Estimates, from a fitted model

# ML-estimated energy gap [electron volts]; ML-estimated heat of formation [eV per atom]; ML-estimated incompressibility [GPa]; ML-estimated mean atomic volume [Å³]; ML-estimated melting point [K]
CaTe0.95Se0.05 (Fm-3m, no. 225) = 3.7 -1.91 41 31.8 2154
KTmTe2 = 2.4 -1.55 31 34.4 1583
AgBiBaSe3 = 1.0 -0.96 39 28.4 1139
LaSeAuO2 = 2.0 -1.96 70 18.68 1440
K6Nb0.3S22Ta3.7 = 2.0 -0.99 18 25.4 959
Na3NdB2O5.4Se0.6 = 4.0 -2.60 64 13.74 1362
Te0.95Se0.05 = 0.36 -0.02 20 33.5 660
Hf3WN6 = 1.8 -1.34 230 11.91 2409
Y0.4Bi0.6O0.7H1.6 = 1.5 -1.00 39 13.86 740
Sb4Cu2Te7 = 0.39 -0.14 33 29.3 749
iron lead oxide Fe4PbO7 = 1.9 -1.59 140 12.22 1547
CdS0.3O0.7 = 1.8 -1.15 90 17.69 1577
K0.03Cs0.97SbS2O8 = 4.6 -1.68 21 16.15 780
Rb2AgBiCl6 (rubidium silver bismuth chloride) = 2.7 -1.48 27 30.5 760
YIO (P4/nmm, no. 129) = 4.7 -3.02 37 23.9 1689
Ag4.6Li0.4IO6 = 1.5 -0.38 79 13.85 941
gadolinium titanium zirconium oxide Gd2Ti1.9Zr0.1O7 = 3.8 -3.62 190 12.05 2091
In0.53Ga0.37Al0.1As0.8P0.2 = 1.2 -0.37 68 24.8 1220
Ba3Al2Si3N8 = 4.1 -1.47 140 13.65 2005
barium tin sulfide BaSnS3 = 1.7 -1.36 53 24.7 1295
aluminum indium copper sulfide Al0.16In0.84CuS2 = 1.7 -0.67 72 20.7 1337
Rb0.23Cs0.77PbI3 = 1.9 -1.05 12 45.4 723
Cs3Sb2Cl8.85I0.15 = 2.9 -1.58 14 33.5 867
Sr6GeO8 = 4.4 -2.93 100 16.25 2060